Estimates from a network trained on simulations for known or invented materials (not simulated directly)

Within ML-r2SCAN+rVV10 with HSE06 band edges, C_P in KZn4As2P [R-3m, rhombohedral] (in the growth environment that most promotes this defect) (remark: further charges may be stable) is found to have a formation energy with Fermi level in mid gap of 2.1 eV. Within ML-r2SCAN with HSE06 band edges, Cl_O in SbO(AsO4) [P2_12_12_1, orthorhombic] (in the growth environment that most promotes this defect) (remark: further charges may be stable) is found to have a formation energy with Fermi level in mid gap of 1.0 eV. Al_Si in alpha-zinc silicate was studied in an ML model of the study of a defect (r2SCAN, against HSE06's band edges, with one trapped carrier's self-interaction removed) (remark: further charges may be stable), where its defect's formation energy in mid-gap, under the growth that favours it equals 1.4 eV. Within ML-r2SCAN with HSE06 band edges, O vacancy in BaSi2O2As2 [Pbcn] (in the growth that favours it most) (remark: further charges may be stable) is found to have a formation energy with Fermi level in mid gap of 1.0 eV. Te on Sb's site in IrSb2 [P21/c] (in the growth that favours it most) was studied in ML-r2SCAN with HSE06 band edges (remark: further charges may be stable), where its formation energy with Fermi level in mid gap equals 0.3 eV. Va_Zn in CdZnSiS4 [I-4, tetragonal] (in the growth environment that most promotes this defect) was studied in ML-r2SCAN+rVV10 with HSE06 band edges (remark: further charges may be stable), where its formation energy with Fermi level in mid gap equals 1.1 eV. Within ML-r2SCAN with HSE06 band edges, Al_i in Pb3Al14S24 [I4mm, tetragonal] (in the growth environment that most promotes this defect) (remark: further charges may be stable) is found to have a formation energy with Fermi level in mid gap of 1.4 eV. Within ML-r2SCAN with HSE06 band edges, Ni_Ge in Ni3GeS4 [C2, monoclinic] (in the growth environment that most promotes this defect) (remark: further charges may be stable) is found to have a formation energy with Fermi level in mid gap of 0.8 eV. Within an ML model of the study of a defect (r2SCAN, against HSE06's band edges), Cu on Ge's site in Ge3N4 [P31c] (remark: further charges may be stable) is found to have a defect's formation energy in mid-gap, under the growth that favours it of 4.2 eV. Within an ML model of the study of a defect (r2SCAN, against HSE06's band edges), Al_Sn in Cd2SnSiP4 [I-4, tetragonal] (remark: further charges may be stable) is found to have a defect's formation energy in mid-gap, under the growth that favours it of 0.1 eV. Within ML-r2SCAN with HSE06 band edges, Va_S in NaCuNb2S4 [P3m1, trigonal] (in the growth environment that most promotes this defect) (remark: further charges may be stable) is found to have a formation energy with Fermi level in mid gap of 1.9 eV. Within ML-r2SCAN with HSE06 band edges, H_i in La2Pd2O5 [P4_2/m, tetragonal] (in the growth environment that most promotes this defect) (remark: further charges may be stable) is found to have a formation energy with Fermi level in mid gap of 1.2 eV. Fe_i in titanium trisulfide [P2_1/m, monoclinic] was studied in an ML model of the study of a defect (r2SCAN+rVV10, against HSE06's band edges) (remark: further charges may be stable), where its defect's formation energy in mid-gap, under the growth that favours it equals 1.6 eV. Within an ML model of the study of a defect (r2SCAN+rVV10, against HSE06's band edges), Bi_Se in Sc2GeSe4 [Fd-3m, cubic] (remark: further charges may be stable) is found to have a defect's formation energy in mid-gap, under the growth that favours it of 1.9 eV. In_Cu in CuInMo2O8 [C2/c, monoclinic] (in the growth environment that most promotes this defect) was studied in ML-r2SCAN with HSE06 band edges (remark: further charges may be stable), where its formation energy with Fermi level in mid gap equals 0.6 eV. Within ML-r2SCAN with HSE06 band edges, Mn on Al's site in AlGaP2 [I-42d] (in the growth that favours it most) (remark: further charges may be stable) is found to have a formation energy with Fermi level in mid gap of 0.7 eV. Within ML-r2SCAN with HSE06 band edges, Rh_C in Sc4C3 [I-43d, cubic] (in the growth environment that most promotes this defect) (remark: further charges may be stable) is found to have a formation energy with Fermi level in mid gap of 2.4 eV. Interstitial K in Zn3Mo2O9 [P21/m] was studied in an ML model of the study of a defect (r2SCAN, against HSE06's band edges, with one trapped carrier's self-interaction removed) (remark: further charges may be stable), where its defect's formation energy in mid-gap, under the growth that favours it equals 0.7 eV. Interstitial O in Cr2TiO8 [C2/c] (in the growth that favours it most) was studied in ML-r2SCAN with HSE06 band edges (remark: further charges may be stable), where its formation energy with Fermi level in mid gap equals 2.0 eV. Pd_B in magnesium boron nitride [P4/mmm, tetragonal] was studied in an ML model of the study of a defect (r2SCAN, against HSE06's band edges) (remark: further charges may be stable), where its defect's formation energy in mid-gap, under the growth that favours it equals 3.4 eV. Within ML-r2SCAN+rVV10 with HSE06 band edges, Mg_In in In3AsS6 [P1, triclinic] (in the growth environment that most promotes this defect) (remark: further charges may be stable) is found to have a formation energy with Fermi level in mid gap of 0.3 eV. Va_Ba in BaCuSeF [P4/nmm, tetragonal] (in the growth environment that most promotes this defect) was studied in ML-r2SCAN with HSE06 band edges (remark: further charges may be stable), where its formation energy with Fermi level in mid gap equals -0.4 eV. Within ML-r2SCAN with HSE06 band edges, Y_Ba in double perovskite Ba2InSbO6 (in the growth environment that most promotes this defect) (remark: further charges may be stable) is found to have a formation energy with Fermi level in mid gap of 0.3 eV. Zr on Sc's site in Sc2Se3 [Fddd] was studied in an ML model of the study of a defect (r2SCAN, against HSE06's band edges) (remark: further charges may be stable), where its defect's formation energy in mid-gap, under the growth that favours it equals -0.5 eV.